Neural-network predictions for possibly hypothetical materials (not calculations).

| Formula | Symmetry | System | Theory | Remark | Result |
|---|---|---|---|---|---|
| Y$_{5}$Fe$_{3}$ | P4/mmm | - | ML-r2SCAN | - | bare plasma frequency ω$_{pl}$ 2.28 eV |
| CaZn$_{4}$S$_{5}$ | P2$_{1}$3 | - | ML-r²SCAN+rVV10 | - | elastic shear modulus 24.3 GPa |
| HfGa$_{2}$/AlSb(001) interface | - | - | ML-r2SCAN | - | interfacial energy 1.00 J m-2 |
| K$_{3}$Ba$_{2}$Ca$_{2}$Y$_{3}$F$_{20}$ | C2/c | - | ML-HSE06 | - | estimated band gap 9.11 eV |
| Li$_{2}$Ge$_{3}$Te$_{2}$O$_{13}$ | P$\bar{3}$ | missing germanium atom, optimal growth conditions for forming the defect | ML-r²SCAN with HSE06 band edges | further charges may be stable | midgap formation energy 6.77 eV |
| tetragonal Nb$_{5}$Se$_{4}$(100) on a monoclinic Bi$_{2}$In$_{4}$S$_{9}$(100) substrate | - | - | ML-r²SCAN+rVV10 with HSE06 band edges | this method failed a lab check | n-type barrier height 0.03 eV |
| LiZrRuSb | F-43m | at 300 K | ML-r2SCAN | - | isotopically pure lattice thermal conductivity 13.9 W m⁻¹ K⁻¹ |
| Zn₂Ga₂CuAgTe₆ | P1̄ | - | ML-DD-RSH-CAM with spin-orbit coupling | - | estimated band gap 1.48 eV |